# Properties predicted by machine learning

CuHg3PPd13Au2 (R3m); ML-r2SCAN; reflectance (633 nm): 61 %
Sn3Ac2K2O10 (I4/mmm); ML-HSE06; predicted band gap with spin-orbit coupling: 3.7 eV